Surrogate-model predictions

[ML-predicted r²SCAN+rVV10] TaB2(10-11) [P6/mmm] on a Cu2GeTe3(010) [Imm2] substrate: work of separation = 1.36 J/m^2
[ML-predicted r²SCAN+rVV10] I4/mmm Ba2ZnN2(001) on F-43m AlP(110): work of separation = 0.86 J/m^2
[ML-predicted r²SCAN+rVV10] Cs2P3(001) [Fmmm] on an AlF3(01-12) [R-3c] substrate: work of separation = 0.32 J/m^2
[ML-predicted r²SCAN+rVV10] Pm-3m TiIr3(111) on P6/mmm CoSn(0001): work of separation = 5.14 J/m^2
[ML-predicted r²SCAN+rVV10] MnAl(201) [P4/mmm] on a PrCuS2(001) [P2_1/c] substrate (remark: this method failed a lab check: work of separation): work of separation = 1.71 J/m^2
[ML-predicted r²SCAN+rVV10] I41/a SrMoO4(001) on Pnma NdScO3(100): work of separation = 1.27 J/m^2
[ML-predicted r²SCAN+rVV10] PtCoO2(01-12) [R-3m] on a FeNi3(110) [Pm-3m] substrate: work of separation = 3.01 J/m^2
[ML-predicted r²SCAN+rVV10] YGe3(021) [Cmcm] on an YbHg(100) [Pm-3m] substrate: work of separation = 2.32 J/m^2
[ML-predicted r²SCAN+rVV10] Cu(110) [Fm-3m] on a Ba3SiO5(001) [I4/mcm] substrate (remark: this method failed a lab check: work of separation): work of separation = 1.14 J/m^2
[ML-predicted r²SCAN+rVV10] Pm-3n Mo3Ga(111) on Fm-3m ZrO2(111) (remark: this method failed a lab check: work of separation): work of separation = 1.99 J/m^2
[ML-predicted r²SCAN+rVV10] K2S3(110) [Cmc2_1] on a ZnS(10-10) [P6_3mc] [4H polytype] substrate: work of separation = 0.41 J/m^2
[ML-predicted r²SCAN+rVV10] CrO2(100) [P4_2/mnm] on a Cu2CdSiTe4(001) [I-42m] substrate (remark: this method failed a lab check: work of separation): work of separation = 0.89 J/m^2
[ML-predicted r²SCAN+rVV10] P4mm PbTiO3(100) on Pbca ZnSb(100): work of separation = 0.41 J/m^2
[ML-predicted r²SCAN+rVV10] CsCl(110) [Pm-3m] on a Li3NbO4(110) [I-43m] substrate: work of separation = 0.55 J/m^2
[ML-predicted r²SCAN+rVV10] P4/mmm NbIr(110) on Pnma Sb2Se3(101) (remark: this method failed a lab check: work of separation): work of separation = 2.28 J/m^2
[ML-predicted r²SCAN+rVV10] PdTe(10-10) [P6_3/mmc] on a HoTe(100) [Fm-3m] substrate: work of separation = 1.13 J/m^2